Estimates, from a fitted model

# ML-estimated average atomic volume [Å³]; ML-estimated bulk modulus [GPa]; ML-estimated melting temperature T_m [kelvins]; ML-estimated thermal conductivity κ [W/(cm K)]
Ru0.7Co0.3O2: 10.31 230 1500 0.113
Ba3ZnH4C2N2O5: 13.80 42 1000 0.0115
Ba2ErPdO6: 14.36 140 2200 0.0315
Ag3WS4I: 25.7 22 920 0.00490
Lu2NiB6: 9.92 200 2400 0.275
P-1 SrNdFe2O6: 11.84 150 1700 0.0433
KSeF5: 16.50 14 480 0.0086
Cr4GeBa4S12: 22.8 50 1500 0.0091
FeSn2H2C6N12: 13.07 46 860 0.0401
C2/c K3Mo6SBr17: 29.1 15 740 0.0088
CaBiFeB2O7: 11.45 120 1400 0.0292
BiH36Ga6I6O6Cl3: 16.28 10 400 0.0113
Ce2Se4Br2O11: 17.43 36 990 0.0162
Fe2MgH4O2F8: 10.64 44 780 0.0325
AgAuN4O12: 13.52 18 420 0.0126
P-1 K3MnSb4O13: 14.97 90 1400 0.0256
Sr3BNO3: 15.57 78 1800 0.0217
ZnNiSe2O6: 12.72 67 1100 0.0227
CaGd2CoO5: 12.95 140 2100 0.0197
LaBi2I0.4Br0.6O4: 18.69 67 1400 0.0121
KMnAg3C6O6: 15.05 44 850 0.0152
KLaAs2S6: 25.2 25 960 0.0080
Zn2H2Se2O7: 12.40 41 780 0.0133
AlO2NBr4: 27.6 9 380 0.0142